Estimates from a network trained on simulations.

ZnS (F-43m), Li on the Zn site (LiZn), under the most favorable growth conditions for the defect by ML-r2SCAN with HSE06 band edges (remark: further charges may be stable) → defect formation energy with E_F halfway between the VBM and CBM -0.2 eV
RaP3 (C2/m) by ML-DFT-r2SCAN → isotopically pure average lattice thermal conductivity at 300 K (r2SCAN, BTE) 2.5 W/(m·K)
KCN4HO5 (Cc), vacant O site (VO) by ML-DD-RSH-CAM (remark: further charges may be stable) → E(+1/0) - E_VBM 2.4 eV
Ru3Ir9Nb14 (P4/mbm), Ir_Nb–Nb_Ir double antisite, charge: 0 by ML-DFT-r2SCAN → close anti-site pair energy 0.8 eV
a-Ga2O3-In2O3-SiO2-ZnO (24.4 mol% In2O3, 16.8 mol% SiO2 and 15.1 mol% ZnO, balance Ga2O3) by ML-r2SCAN+rVV10 (remark: a learned potential made the glass) → density 5.5 g/cm³
Ni7Zn12AlZr6Th7 (Pmm2), neutral vacant Zn site (VZn), in the zinc-rich limit by ML-DFT-r2SCAN → E_form 1.6 eV
ScAu3PtMgO6 (P6_322) by ML-r2SCAN+U → B_0 152 GPa
palladium(100)/monolayer palladium diselenide contact by ML-r2SCAN+rVV10 → unrelaxed work of separation W_sep 1.9 J m⁻²
Sn (Pm-3n), dilute Au impurity by ML-DFT-r2SCAN → solution energy relative to the elemental solute 0.3 eV
cubic thorium mononitride (111)/cubic hafnium oxide (111) by ML-r2SCAN+rVV10 (remark: this method failed a lab check) → separation work 1.9 J m⁻²
Sn2Ag5Ba (Immm) by ML-DFT-r2SCAN → intraband plasma frequency 4.5 eV
lead titanate/KTaxNb1−xO3 (x = 0.75) interface on Ba0.5Pb0.5TiO3(001) by an ML model of a dielectric-dependent hybrid with spin–orbit coupling (remark: this method failed a lab check) → CBO (KTa0.75Nb0.25O3 relative to PbTiO3) -0.1 eV